Estimates for ideal, clean interfaces

- P-3m1 Sm2O2Se(01-11) on Pnma SrCO3(001): ML-estimated r2SCAN+rVV10 ideal work of separation 0.56 J/m2
- cubic Pd13Te3(100) on tetragonal TiAl(001): ML-estimated r2SCAN+rVV10 ideal work of separation 4.71 J/m2
- Fm-3m Au(111) on P-3m1 La2O3(01-11): ML-estimated r2SCAN+rVV10 (remark: this method failed a lab check: work of separation) ideal work of separation 0.92 J/m2
- tetragonal TaO2(110) on orthorhombic Sn2S3(001): ML-estimated r2SCAN+rVV10 (remark: this method failed a lab check: work of separation) ideal work of separation 0.74 J/m2
- hexagonal Re(0001) on tetragonal YB4(001): ML-estimated r2SCAN+rVV10 ideal work of separation 3.78 J/m2
- I4/mmm WSi2(001) on Pm-3m TmMg(100): ML-estimated r2SCAN+rVV10 ideal work of separation 3.76 J/m2
- cubic Ca(111) on orthorhombic Ca2Ge(011): ML-estimated r2SCAN+rVV10 (remark: this method failed a lab check: work of separation) ideal work of separation 0.99 J/m2
- foordite SnNb2O6(100) on chalcopyrite AgAlTe2(101): ML-estimated r2SCAN+rVV10 ideal work of separation 0.45 J/m2
- fcc Ag(111) on orthorhombic IrSi(101): ML-estimated r2SCAN+rVV10 ideal work of separation 2.32 J/m2
- A15 Nb3Au(100) on B2 HoRh(110): ML-estimated r2SCAN+rVV10 ideal work of separation 3.34 J/m2
- hexagonal LaGa2(0001) on trigonal MgI2(01-11): ML-estimated r2SCAN+rVV10 (remark: this method failed a lab check: work of separation) ideal work of separation 1.01 J/m2
- Pm-3m RbMnF3(100) on P63/mmc MoTe2(0001): ML-estimated r2SCAN+rVV10 ideal work of separation 0.35 J/m2
- cubic LaPt2(110) on tetragonal CaHCl(001): ML-estimated r2SCAN+rVV10 (remark: this method failed a lab check: work of separation) ideal work of separation 0.49 J/m2
- orthorhombic IrSi(010) on trigonal TiTe2(0001): ML-estimated r2SCAN+rVV10 ideal work of separation 1.15 J/m2
- P-62m TaN(10-10) on C2/c LuNbO4(110): ML-estimated r2SCAN+rVV10 (remark: this method failed a lab check: work of separation) ideal work of separation 2.3 J/m2
- B2 TiRe(110) on tetragonal SnO2(110): ML-estimated r2SCAN+rVV10 (remark: this method failed a lab check: work of separation) ideal work of separation 3.07 J/m2